Estimates, from a fitted model

Each compound, then its ML-estimated longitudinal sound speed [km/s]
Cr₄Se₃ | 4.24
Ti₁₀Si₇ | 8.0
SeF6 | 2.23
Tl₄Cr₃Ag₃SnS₉ | 3.34
Ba₀.₉₂Ni₄Sb₂.₂₃Sn₉.₇₇ | 4.12
BeSb | 5.1
Cs₂VAgSe₄ | 2.40
P4/mbm CeSi3Al | 5.8
NaFe₀.₇₅Cu₀.₂₅As | 4.18
LuF2.25Cl0.75 | 4.32
YAgSe2 | 3.76
GaSnTe₃ | 2.76
P63/mmc ZrClFe | 5.00
P-6 Y2Co11.4Ni0.6As7 | 5.5
RbBr₀.₉Cl₀.₁ | 2.63
Zr₃ScSb₂Bi₃ | 3.97